## NbVIn6O14 in P-1
ML-r2SCAN meta-GGA results
estimated direct band gap deformation potential ∂E_g,dir/∂ln V: -1.33 eV

## Zr2RaBaO6 in P4/mmm, No. 123
ML-r2SCAN meta-GGA results
estimated direct band gap deformation potential ∂E_g,dir/∂ln V: -2.35 eV

## SrY2F8 in C2/m
ML-r2SCAN meta-GGA results
estimated direct band gap deformation potential ∂E_g,dir/∂ln V: -2.55 eV

## CdRbGeAs2 in P-1, No. 2
ML-r2SCAN+rVV10 results
estimated direct band gap deformation potential ∂E_g,dir/∂ln V: -1.01 eV

## AgCr2P4O14 in P-1, No. 2
ML-r2SCAN+U results
estimated direct band gap deformation potential ∂E_g,dir/∂ln V: -1.82 eV

## LiCdZnInTe4 in I-4
ML-r2SCAN meta-GGA results
estimated direct band gap deformation potential ∂E_g,dir/∂ln V: -3.17 eV

## Tc3AlCu3LaO12 in P21, No. 4
ML-r2SCAN+U results
estimated direct band gap deformation potential ∂E_g,dir/∂ln V: 0.44 eV

## thallium(I) tetrafluoroborate in P21/c, No. 14
ML-r2SCAN meta-GGA results
estimated direct band gap deformation potential ∂E_g,dir/∂ln V: 0.78 eV

## YAg3S3 in R-3
ML-r2SCAN meta-GGA results
estimated direct band gap deformation potential ∂E_g,dir/∂ln V: -1.13 eV

## C6H2K2N2Te4 in Pnma, No. 62
ML-r2SCAN+rVV10 results
estimated direct band gap deformation potential ∂E_g,dir/∂ln V: 1.23 eV

## HfMg4N4 in Pnnm, No. 58
ML-r2SCAN meta-GGA results
estimated direct band gap deformation potential ∂E_g,dir/∂ln V: -2.23 eV

## SrGeIrO6 in P-1, No. 2
ML-r2SCAN meta-GGA results
estimated direct band gap deformation potential ∂E_g,dir/∂ln V: 0.53 eV

## NASICON-type trilithium diindium tris(phosphate) in R-3, No. 148
ML-r2SCAN meta-GGA results
estimated direct band gap deformation potential ∂E_g,dir/∂ln V: -6.19 eV

## AuBaF5 in P-1, No. 2
ML-r2SCAN meta-GGA results
estimated direct band gap deformation potential ∂E_g,dir/∂ln V: 0.15 eV

## MgMnCr2O8 in Pmmn
ML-r2SCAN+U results
estimated direct band gap deformation potential ∂E_g,dir/∂ln V: 3.47 eV

## ZrGaCuS4 in Imma, No. 74
ML-r2SCAN meta-GGA results
estimated direct band gap deformation potential ∂E_g,dir/∂ln V: 1.86 eV